1. PtFe2 (space group Pnma), (210) surface: ML-DFT (r2SCAN) surface energy 2.00 J/m2
2. In2GeSe4 (space group Pnma), Mn on Ge's site, in the growth that favours it most: ML-r2SCAN with HSE06 band edges (remark: further charges may be stable) formation energy with Fermi level in mid gap 0.35 eV
3. film of Na(110) on Sb₂O₃(100) (valentinite type): ML-r2SCAN+rVV10 with HSE06 band edges electron barrier 0.22 eV
4. rhombohedral CuInO₂(011̄2) on tetragonal Sr₂TiO₄(001): ML-r2SCAN+rVV10 with HSE06 band edges valence offset (film less substrate) 1.39 eV
5. BaMg2N2 (space group P-3m1), (20-21) surface: ML-DFT (r2SCAN) surface energy 0.68 J/m2
6. Ti₂CuSbO₆ (space group R3): ML-r2SCAN+rVV10 predicted band gap 1.01 eV
7. Ga₂CuAsTe₂ (space group I4̄m2), substitutional C impurity at the As site: ML-r2SCAN+rVV10 with HSE06 band edges (remark: further charges may be stable) transition level above valence band (0/-1) 0.02 eV
8. amorphous Hf67Mg31Sc2 oxide: ML-r2SCAN+rVV10 (remark: a learned potential made the glass) formation energy -3.54 eV/atom
9. MgMoO4 (space group Cmcm), (131) surface: ML-DFT (r2SCAN) surface energy 0.58 J/m2
10. HfSiO₄ (space group F4̄3m), Hf-on-Si antisite: ML-r2SCAN with HSE06 band edges (remark: further charges may be stable) transition level above valence band (0/-1) 6.58 eV
11. amorphous Ge15Sb14S62Se9: ML-r2SCAN+D3 (remark: a learned potential made the glass) predicted gap without tail states 1.99 eV
12. Sn₅S₇ (space group C2/m): ML-DFT (r2SCAN) predicted band gap 0.35 eV
13. Rh₃Fe₃VMnSe₄ (space group Cc), absolute temperature 300 K: ML-DFT (r2SCAN) isotopically pure lattice thermal conductivity 2.24 W/(m K)
14. AlₓGa₁₋ₓP (x = 0.625)/In₀.₁₈₇₅Al₀.₁₈₇₅Ga₀.₆₂₅P interface, pseudomorphic on GaAs(001): ML-HSE06+SOC (remark: this method failed a lab check) electron barrier from the first layer into the second 0.28 eV
15. NiCo₃Cr₁₅Nb₂ (space group Pm3̄m): ML-DFT (r2SCAN) bulk modulus 136 GPa
16. ScYO₃ (space group P6₃cm), substitutional Ti impurity at the Sc site: ML-r2SCAN with HSE06 band edges (remark: further charges may be stable) transition level above valence band (+1/0) 3.71 eV